Rough figures, taken from calculations and perturbed at random

Crystal  System  Theory  Remark  Result
Al2O3  Sb(i) in charge state -1, corundum  approximate HSE06  In r2SCAN a form with the displaced host atom further from the guest, or the host further rearranged, lies up to 0.2 eV below the lowest compact form  migration barrier (in all three dimensions) 1.25 eV
SiO2  Ga_int, q = +3, α-quartz  approximate r2SCAN  -  activation energy for migration (along [0 0 1]) 0.08 eV